Values estimated by a neural network (not simulated directly)

Formula; Symmetry; System; Method; Remark; (0/+) defect level above the top of the valence band [eV]
BaCaP2; P-62m; Si on P's site; ML-HSE06; further charges may be stable; 0.22
AlGa2N3; Cmc2_1; point defect V(N); ML-HSE06; further charges may be stable; 3.42
SrAs2B2O7; P2_1; point defect As(Sr); ML-HSE06; further charges may be stable; 3.00
BiIrS; P2_13; point defect H(i); ML-r2SCAN with HSE06 band edges; further charges may be stable; 1.34
RuC2O2Cl2; C2/c; point defect H(i); ML-DD-RSH-CAM; further charges may be stable; 2.58
C; Fd-3m; B on C's site; ML-r²SCAN; further charges may be stable; 0.01
Ba2PO3N; Pnma; point defect V(N); ML-r2SCAN with HSE06 band edges; further charges may be stable; 3.71
antifluorite Be2C; -; point defect Zn(Be); ML-HSE06; further charges may be stable; 0.01